# Output of a DFT surrogate for materials that may not exist (not simulated directly)

Calculations on CaRuO3 (space group R-3c) with ML-r2SCAN yield a phonon-limited resistivity at 300 K of 59 μΩ cm.
Calculations on a missing O atom (VO) in monoclinic Li7Ho8CuO16 (space group Pm, #6) (in the growth environment that most promotes this defect) with ML-r2SCAN with HSE06 band edges (remark: further charges may be stable) yield a formation energy with Fermi level in mid gap of 3.7 eV.
Calculations on the ZnTe/Zn0.25Cd0.75Se heterojunction on GaSb(001) with ML-HSE06+SOC (remark: this method failed a lab check) yield a hole barrier from the first layer into the second of 0.7 eV.
Calculations on monoclinic Zn2Sb2S6 (space group C2/m, #12) with ML-r2SCAN yield an electronic permittivity by r2SCAN of 10.
With ML-r2SCAN with HSE06 band edges, we obtain for Zr6FeAl2/BAs(001) (remark: this method failed a lab check) an electron barrier of 1.0 eV.
Calculations on Ca3Cu7Pd2 (space group R-3m) with ML-r2SCAN yield a plasma frequency of 4.4 eV.
Calculations on trigonal Ti2MoZn6 (space group P3m1, #156) with ML-r2SCAN yield an energy of formation of -0.2 eV/atom.
With ML-r2SCAN+rVV10, we obtain for Y2MoO3(SeO3)3 (space group P-1) a shear modulus of 42 GPa.
Calculations on tetragonal Ba2SiAs4S10 (space group P42/mbc, #135) with ML-r2SCAN+rVV10 yield a mean electron mass of 0.7 m_e.
With ML-r2SCAN, we obtain for a CrIr gate on a-HfO2, with 7 interfacial O atoms per nm² (remark: a learned potential made the glass) a unrelaxed work of separation of 2.7 J/m².
Calculations on Cmcm Nb2B3(010) on P-43m Cu3VS4(110) with ML-r2SCAN+rVV10 with HSE06 band edges (remark: this method failed a lab check) yield an electron barrier of 0.7 eV.
With ML-r2SCAN, we obtain for Pt/P site exchange in tetragonal Pt5SnP (space group P4/nmm, #129) (charge: 0) an energy to exchange two nearby atoms of 2.3 eV.
With ML-r2SCAN+rVV10, we obtain for an Ag(110) [Fm-3m]/GaN(100) [F-43m] junction (remark: this method failed a lab check) a work of separation of 2.2 J/m².
With ML-r2SCAN, we obtain for amorphous Ta89Mo11 oxide (remark: a learned potential made the glass) a static dielectric constant of 19.
Calculations on tetragonal Pd2Pt5Zn (space group I4/mmm, #139) with ML-r2SCAN yield a plasma frequency of 4.6 eV.
Calculations on amorphous Co64Ba36 oxynitride with 50% N with ML-r2SCAN+rVV10 (remark: a learned potential made the glass) yield a density of 5.5 g/cm³.
With ML-r2SCAN with HSE06's shift, we obtain for a-Ge0.42Ba0.4Al0.18O1.51 (remark: a learned potential made the glass; this method failed a lab check) an estimated Tauc gap of 4.8 eV.
With ML-r2SCAN, we obtain for orthorhombic CsAgAlF6 (space group Pnma, #62) (remark: without LO-TO splitting) a top optical phonon of 661 cm-1.
With ML-r2SCAN with HSE06 band edges, we obtain for ZrGe2/AlGaN2(10-10) (remark: this method failed a lab check) an electron barrier of 1.6 eV.
With ML-r2SCAN+rVV10, we obtain for cubic LiMoRuIn (space group F-43m, #216) a shear modulus of 68 GPa.
Calculations on the (2-1-11) facet of trigonal PdAl (space group P31m, #157) with ML-r2SCAN yield a surface energy of 1.6 J/m2.
Calculations on tetragonal Ta4Ir5Sb5 (space group I-4, #82) with ML-r2SCAN+rVV10 yield an energy of formation of -0.6 eV/atom.
Calculations on tetragonal Ti2InAg2TeS4 (space group I-4, #82) with ML-r2SCAN yield a bulk modulus of 49 GPa.
Calculations on a HfSi gate on a-HfSiO4 with ML-r2SCAN (remark: a learned potential made the glass; this method failed a lab check) yield an effective work function of 4.0 eV.